Machine-learning estimates for known or invented materials

Compound & Space group & System & Method & Specific surface energy [J/m^2] \\
\hline
Tb5GeSi2 & Cmcm & (021) surface & ML-DFT (PBEsol) & 1.23 \\
Sr2InAsO6 & P21/c & (11-1) surface & ML-DFT (r2SCAN) & 1.21 \\
Ta2WMo & Fm-3m & (311) surface & ML-DFT (r2SCAN) & 3.31 \\
TmLa₂Fe₉ & R-3m, #166 & (02-21) facet & ML-DFT (r2SCAN) & 1.43 \\
Y₂Zn₂Ga & Cmmm, #65 & (010) facet & ML-DFT (r2SCAN) & 1.26 \\
Nb₃Mn₄C₅ & P-3m1, #164 & (10-10) facet & ML-DFT (r2SCAN) & 2.08 \\
Cu₃SbAs₄ & I-42m, #121 & (112) facet & ML-r2SCAN+rVV10 & 0.60 \\
Fe₂Nb₂C₃ & C2/m, #12 & (101) facet & ML-DFT (r2SCAN) & 1.79 \\
AuGeTe₄ & C2/m, #12 & (100) facet & ML-DFT (r2SCAN) & 0.20 \\
MgRe₂Al & P4mm, #99 & (100) facet & ML-DFT (r2SCAN) & 2.12 \\
WAs₂Se & P2₁/c, #14 & (102) facet & ML-r2SCAN+rVV10 & 0.61 \\
Co₂IrSn & P4/mmm, #123 & (110) facet & ML-r2SCAN+rVV10 & 1.81 \\